Estimates, from a fitted model

For each compound: ML-estimated band gap energy [electron volts]; ML-estimated enthalpy of formation [eV per atom]; ML-estimated highest optical mode frequency [cm⁻¹]; ML-estimated thermal conductivity [W/(cm K)]
TiAsHO5, 3.41 -2.1 1815 0.0318
MgBi2S4, 1.22 -0.67 325 0.0101
Tl0.9Ag0.1SbSe2, 0.93 -0.31 193 0.00481
As3Ga3Mo, 0.84 -0.34 317 0.0330
Cr2ZnTiY6O18, 2.41 -3.1 873 0.0231
Bi2Cd3P4Se16, 1.57 -0.32 422 0.0076
ZnS0.9Se0.1, 3.36 -1.0 328 0.079
V0.99Zr0.01Fe1.05Sb, 0.42 -0.22 286 0.121
Ag2CeP2S7, 2.06 -0.79 578 0.0074
Fe1.6Ru0.4Se3O9, 2.18 -1.2 908 0.0289
RbMg2Ga2S16In7, 2.62 -1.0 406 0.0157
Al0.8In0.2P, 2.41 -0.69 453 0.175
In5Al4As9, 1.44 -0.43 362 0.065
KLi4Fe2As3, 0.47 -0.58 402 0.0321
SiPbS3, 2.63 -0.73 635 0.0093
ZnCr0.5Ir1.5Se4, 0.73 -0.54 278 0.0268